ML-r2SCAN meta-GGA predicts that Sr3ScBN4 (P212121) has a hole Frohlich coupling of 5.

ML-r2SCAN meta-GGA predicts that Mg3Ga6NiB2O16 (#4) has a hole Frohlich coupling of 7.

ML-r2SCAN+rVV10 and r2SCAN gives TlZnH3 (#62) a hole Frohlich coupling of 1.8.

ML-r2SCAN meta-GGA predicts that PdGa8O8 (#225) has a hole Frohlich coupling of 3.

ML-r2SCAN+rVV10 and r2SCAN gives K4Sn2MoW3S9O3 (#147) a hole Frohlich coupling of 1.9.

ML-r2SCAN meta-GGA predicts that Th6S2N6O (#6) has a hole Frohlich coupling of 2.1.

ML-r2SCAN meta-GGA predicts that SrSc2(P2O7)2 (#2) has a hole Frohlich coupling of 12.

ML-r2SCAN meta-GGA predicts that K2Ga2GeS6 (#43) has a hole Frohlich coupling of 4.

ML-r2SCAN meta-GGA gives NaInGe2O6 (C2/c) a hole Frohlich coupling of 6.

ML-r2SCAN meta-GGA gives Na4Cd5Ge2O11 (#6) a hole Frohlich coupling of 5.

ML-r2SCAN+rVV10 and r2SCAN gives Zn4MnTe5 (#82) a hole Frohlich coupling of 0.6.

ML-r2SCAN meta-GGA predicts that Ba3GaBP3N9 (#156) has a hole Frohlich coupling of 3.

ML-r2SCAN meta-GGA predicts that Ba2SrAs2 (#36) has a hole Frohlich coupling of 2.0.

ML-r2SCAN meta-GGA gives MgGaAlO4 (#91) a hole Frohlich coupling of 4.

ML-r2SCAN meta-GGA predicts that Sr2ZnAs2 (#36) has a hole Frohlich coupling of 0.8.

ML-r2SCAN meta-GGA gives Bi3TeAs3O8 (P21) a hole Frohlich coupling of 3.0.

ML-r2SCAN meta-GGA predicts that Y2OSe2 (#14) has a hole Frohlich coupling of 1.7.

ML-r2SCAN meta-GGA gives Sr3B2N4 (P212121) a hole Frohlich coupling of 7.

ML-r2SCAN meta-GGA predicts that Y2GaPO7 (#74) has a hole Frohlich coupling of 4.

ML-r2SCAN meta-GGA predicts that CsNaTiO3 (#15) has a hole Frohlich coupling of 7.

ML-r2SCAN+rVV10 and r2SCAN predicts that Th3U2Se15 (#11) has a hole Frohlich coupling of 1.8.

ML-r2SCAN+rVV10 and r2SCAN predicts that RbTmSiS4 (#29) has a hole Frohlich coupling of 4.

ML-r2SCAN meta-GGA gives Ag2S2O5 (#44) a hole Frohlich coupling of 5.

ML-r2SCAN meta-GGA predicts that Cs2Ba2Te3 (#139) has a hole Frohlich coupling of 4.

ML-r2SCAN meta-GGA gives CaBi2O4 (P1) a hole Frohlich coupling of 5.

ML-r2SCAN meta-GGA gives LiSiSbO4 (#82) a hole Frohlich coupling of 5.

ML-r2SCAN meta-GGA gives KMgSb (P4/nmm) a hole Frohlich coupling of 1.5.

ML-r2SCAN meta-GGA predicts that Ba2SrWN4 (#70) has a hole Frohlich coupling of 4.

ML-r2SCAN+rVV10 and r2SCAN predicts that LiBi5Te8 (#216) has a hole Frohlich coupling of 1.0.

ML-r2SCAN meta-GGA predicts that CsTlHgS2 (#13) has a hole Frohlich coupling of 3.

ML-r2SCAN+rVV10 and r2SCAN predicts that Bi2MgO4 (#12) has a hole Frohlich coupling of 3.

ML-r2SCAN+rVV10 and r2SCAN gives Rb2GeAs2 (#72) a hole Frohlich coupling of 2.1.